These calculated values have been blurred a little, so none is exact

Task: estimate the approximate HSE result for a N–Nb defect pair (N_O–Nb_Zr) in monoclinic ZrO₂.
Answer: binding energy (positive if they attract) (N_O(-1) + Nb_Zr(0) → N_O–Nb_Zr(-1)) 0.48 eV

Task: estimate the approximate HSE result for a Cl–H defect pair (Cl_C–Hᵢ) in 4H-SiC.
Answer: binding energy (positive if they attract) (between neutral defects) 2.84 eV

Q: What does approximate HSE give for a Si–vacancy defect pair (Si_Sc–V_O) in C-type Sc₂O₃?
A: The transition level above valence band (+2/+1) is 4.13 eV.

Q: What does approximate HSE give for a Se–vacancy defect pair (Se_S–V_S) in 2H-MoS₂ in P6₃/mmc (remark: Se_S–v_S(-1) has its parts in two layers)?
A: The binding energy (positive if they attract) (Se_S(0) + v_S(-1) → Se_S–v_S(-1)) is -0.21 eV.

Task: estimate the approximate HSE result for a Si atom occupying a Hf lattice site (Si_Hf) in orthorhombic Hf1 O2 in Pca2₁.
Answer: transition level below conduction band (0/-1) 1.54 eV

Task: estimate the approximate r²SCAN result for migration of the Hf_Ga–V_Ga pair in hexagonal Ga1 N1 in P6₃mc (wurtzite, charge state -2).
Answer: migration barrier (within the (0 0 1) plane) 2.74 eV

Q: What does approximate r²SCAN give for Nᵢ diffusion in monoclinic Al2 O3 in C2/m (θ-phase, charge state -1)?
A: The migration barrier (along [0 1 0]) is 0.8 eV.

Task: estimate the approximate HSE result for a Ge–vacancy defect pair (Ge_Si–V_Si) in quartz (SiO₂) in P3₂21 (remark: a lower state of Ge_Si–v_Si(+1) may be missing; Ge_Si–v_Si can rearrange into a lower defect).
Answer: binding energy (positive if they attract) (Ge_Si(0) + v_Si(0) + h⁺ → Ge_Si–v_Si(+1)) 2.38 eV

Q: What does approximate HSE give for a B–Li defect pair (B_Al–Li_Al) in wurtzite AlN?
A: The transition level above valence band (0/-1) is 0.87 eV.

Task: estimate the approximate HSE result for a Ti–vacancy defect pair (Ti_Si–V_N) in beta-Si₃N₄.
Answer: binding energy (positive if they attract) (Ti_Si(0) + v_N(+1) → Ti_Si–v_N(+1)) 0.73 eV

Task: estimate the approximate HSE result for a F–H defect pair (F_O–Hᵢ) in monoclinic Ga1 In1 O4 Zn1 in P2/m (atomically ordered alloy).
Answer: binding energy (positive if they attract) (F_O(+1) + H_i(+1) → F_O–H_i(+2)) 0.3 eV

Task: estimate the approximate r²SCAN result for migration of the P_As–V_As pair in tetragonal As2 Ga1 In1 in P-4m2 (ordered zinc-blende, charge state +1).
Answer: migration barrier (within the (0 0 1) plane) 2.37 eV

Q: What does approximate HSE give for C on O's site next to N on O's site in beta-Ga2O3 in C2/m?
A: The transition level above valence band (+3/+1) is 1.93 eV.

Task: estimate the approximate r²SCAN result for Sn migration by the vacancy mechanism in TiO2 in I41/amd (anatase, on Ti's site, paired with a vacancy of Ti, charge -4) (remark: The r2SCAN search in 96 sites also met a path whose top is at only about 2.1 eV).
Answer: migration barrier (in all three dimensions) 2.6 eV

Task: estimate the approximate r²SCAN result for Clᵢ diffusion in tetragonal Hf1 O4 Si1 in I4₁/amd (zircon-type, charge state -1) (remark: In r2SCAN a form with the displaced host atom further from the guest, or the host further rearranged, lies up to 0.6 eV below the lowest compact form).
Answer: migration barrier (along [0 0 1]) 0.14 eV

Q: What does approximate r²SCAN give for Ti migration by the vacancy mechanism in AlAs in F-43m (zinc-blende, on Al's site, paired with a vacancy of Al, charge -2)?
A: The migration barrier (in all three dimensions) is 1.83 eV.

Task: estimate the approximate HSE result for a N–N defect pair (N_B–N_B) in hexagonal BN (remark: the host may rearrange around N_B–N_B(-1)).
Answer: transition level below conduction band (0/-1) 1.22 eV

Task: estimate the approximate r²SCAN result for Agᵢ diffusion in monoclinic Hf1 O4 Zr1 in Pc (ordered ferroelectric, charge state +1).
Answer: migration barrier (along [1 0 0]) 1.04 eV

Task: estimate the approximate HSE result for a N–N defect pair (N_As–N_As) in zinc blende GaAs in F-43m.
Answer: binding energy (positive if they attract) (Fermi level at mid-gap) 0.1 eV

Q: What does approximate HSE give for a N–Sn defect pair (N_P–Sn_In) in zinc blende InP in F-43m?
A: The binding energy (positive if they attract) (between neutral defects) is 0.19 eV.

Q: What does approximate HSE give for a F–Li defect pair (F_O–Li_Be) in alpha-BeO?
A: The binding energy (positive if they attract) (between neutral defects) is 8.87 eV.

Q: What does approximate HSE give for Hfᵢ diffusion in cubic S1 Zn1 in F-43m (zinc-blende, charge state +2)?
A: The migration barrier (in all three dimensions) is 0.61 eV.

Q: What does approximate HSE give for P on Si's site next to P on Si's site in zinc-blende SiGe in F-43m (an ordered alloy) (remark: P_Si–P_Si can rearrange into a lower defect; P_Si(+1) can rearrange into a lower defect)?
A: The binding energy (positive if they attract) (Fermi level at the conduction band's bottom) is -0.77 eV.

Q: What does approximate HSE give for an Al–Mg defect pair (Al_Ti–Mg_Ti) in antiferrodistortive SrTiO₃ (remark: sensitive to the host's soft mode; the perfect host can distort, which the reference lacks)?
A: The binding energy (positive if they attract) (Fermi level at the conduction band's bottom) is -0.62 eV.